crystal  space group  method  ρλ along the most favorable axis [×10⁻¹⁶ Ω m²]
Sn6Cu2Ag  P-3m1, No. 164  ML-DFT-r2SCAN  10
HfMn2Pd8  C2/m, No. 12  ML-DFT-r2SCAN  20
Ti6MnRu5  Immm, No. 71  ML-DFT-r2SCAN  16
Sc2Pd6Co  R-3m, No. 166  ML-DFT-r2SCAN  16
NiRh2B  Pnma, No. 62  ML-DFT-r2SCAN  12
La2NiCu3  Fmmm, No. 69  ML-DFT-r2SCAN  11
LaTi3Mn2Rh3  Pmm2  ML-DFT-r2SCAN  16
MoCu5Rh4  P4/mmm, No. 123  ML-DFT-r2SCAN  6.3
Mn3Ga  P4mm, No. 99  ML-DFT-r2SCAN  13
Ba3Mg2Ag6Sn4  Pm, No. 6  ML-DFT-r2SCAN  22
La4CaAl2  R-3m, No. 166  ML-DFT-r2SCAN  23
BaIn2CuNi2Pd2  P-6m2  ML-DFT-r2SCAN  11